Approximate values from a learned model for real and hypothetical materials (not calculations).

[ML-r2SCAN+rVV10 with HSE06 band edges] Immm Li2PdO2(011) on P63/mmc K3Bi(0001): valence offset (film less substrate) = -1.9 eV
[ML-DFT (r2SCAN)] Rh6CuZn [No. 12]: bulk modulus = 241 GPa
[ML-r2SCAN+U] LuMnCrTcO6 [No. 59]: hole mass = 5 m_e
[ML-r2SCAN+rVV10] monolayer BiOCl contacted by Ir (110): unrelaxed work of separation = 0.8 J/m²
[ML-r2SCAN with hybrid band edges] a-Be0.8Ti0.2O1.2/InGaAs2 interface (remark: a learned potential made the glass; this method failed a lab check): electron barrier = 2.4 eV
[ML-r2SCAN with HSE06 band edges] MgAu/InGaP2 (001) contact (remark: this method failed a lab check): electron barrier = 0.8 eV
[ML-DFT (r2SCAN)] cobalt (Co) [No. 225], dilute Si solute: heat of solution from its element = -1.1 eV
[ML-DFT (r2SCAN)] copper containing dissolved mercury at 600 kelvin: free energy of segregation to grain boundaries = -0.5 eV
[ML-DFT (r2SCAN)] AlGa18Sb14N5 [No. 4]: shear modulus = 39 GPa
[ML-HSE06 with spin–orbit coupling] interface of AlSb0.375As0.625 with In0.125Al0.6875Ga0.1875As0.875P0.125 on AlP0.5625Sb0.4375(001) (remark: this method failed a lab check): electron barrier from the first layer into the second = 0.0 eV
[ML-DFT (r2SCAN)] amorphous Sr20.9Al9.4Si7.7Sc4.7O57.4 (remark: a learned potential made the glass): estimated gap with tail states = 3.9 eV
[ML-hybrid DFT (HSE06)] Ca3AlN3 [No. 14], Sr-for-Ca substitution (Sr(Ca)) (remark: further charges may be stable): transition level above valence band (+1/0) = 0.3 eV
[ML-DFT (r2SCAN)] CoSiIr8Pd4 [No. 5]: shear modulus = 120 GPa
[ML-DFT (r2SCAN)] La3YAlIn11Ni3 [No. 139]: bulk modulus = 72 GPa
[ML-DFT (r2SCAN)] triiron phosphide (Fe3P) [No. 62], (201) facet: surface energy = 1.8 J/m²
[ML-r2SCAN+rVV10] Rb2Li4Hf3S12 [Cm]: shear modulus = 19 GPa